The following values are all machine-learning estimates of the named functional's results, rather than calculations or measurements. Some random noise has been added.

Estimated interfacial dopant segregation energy for one Co atom in an interstitial position sitting between the ReSi (relaxed from COD 4124670) film and the Si(111) surface (remark: an idealized interface) (ML-estimated r2SCAN): about -2.15 eV.
Question: For substitutional H on the N site directly beside one Zr atom in an interstitial position in AlN, what is the neutral-pair binding energy (positive when the pair is more stable than its separate neutral parts) in ML-estimated HSE06? Answer: 2.23 eV.
The ML-estimated r2SCAN segregation energy for B on a host lattice site at the BaSi (relaxed from COD 2311051)/Ge(111) interface (remark: an idealized interface) is 0.1 eV.
System: substitutional vanadium on the Sn site and the P_O substitutional defect on neighbouring sites in litharge-type SnO; functional: ML-estimated HSE06; association energy (energy released on pairing, with all species neutral): 1.0 eV.
Note on an interstitial W atom and a single Mo interstitial on neighbouring sites in AlAs: binding energy (drop in energy from two distant neutral defects to one neutral pair) with ML-estimated HSE06 is 1.2 eV.
In the case of the 1NN complex of Ga on the Si sublattice with the Li_Ge substitutional defect in SiGe, ordered as zinc blende (the real alloy is random), the pair dissociation energy (energy needed to split the neutral pair into isolated neutral defects) from ML-estimated HSE06 is 0.7 eV.
At the ML-estimated HSE06 level, the complex binding energy (sum of the two neutral formation energies minus that of the neutral pair) for Re occupying one Si site and the F_Si substitutional defect on neighbouring sites in silicon is 1.97 eV.
When an extra Ta atom between lattice sites at the SiGe(001) face beneath a layer of HfSi (remark: an idealized interface) is treated with ML-estimated r2SCAN, the interfacial segregation energy is about -2.9 eV.
Our ML-estimated r2SCAN estimate of the interface segregation energy for one Mo atom in an interstitial position at the junction of ZrGe (FeB type) and Si(111) (remark: an idealized interface) is about -1.9 eV.
Next is Cd(0001) in contact with SiC(110) (zinc blende structure) across an interface containing 3.1e14 atoms/cm² of S (remark: not checked against measurements), where ML-estimated r2SCAN puts the relaxed work of separation at about 0.9 J/m².
At the ML-estimated r2SCAN+rVV10 level, the work of separation (relaxed, with the impurity staying on whichever surface gives the lower energy) for the Ni(111)/baddeleyite-type ZrO2(111) interface with 9.1e14 atoms/cm² of S (remark: this method failed a lab check: a work of adhesion's change between two substrates) is 0.37 J/m².
ML-estimated r2SCAN puts the interfacial dopant segregation energy for a single Be atom replacing Si at the Si(110) face beneath a layer of Mo3Ge (remark: an idealized interface) at about -1.6 eV.
For the pairing energy (isolated neutral defects minus neutral pair, positive if bound) for an interstitial Cl atom directly beside the Hf_Si substitutional defect in Si, the ML-estimated HSE06 value is 2.2 eV.
Applied to In(101) on Ti-ended Mn5Si3-type Ti5Si3(0001) with N impurities at 9.8e14 cm⁻² between them (remark: this method has passed no lab check, and failed one on pairs that react), ML-estimated r2SCAN+rVV10 gives the relaxed work of separation as 1.4 J/m2.
If ML-estimated HSE06 is used for the nearest-neighbour configuration of the Au interstitial and the N_i defect in zinc-blende ZnTe, the resulting pair binding energy (neutral charge states, negative if unbound) is 1.3 eV.
The value we adopt for the ML-estimated HSE06 neutral-state binding energy of the nearest-neighbour pair of one C atom in place of a host O atom and one Cl atom in place of a host O atom in MgO is about 4.7 eV.
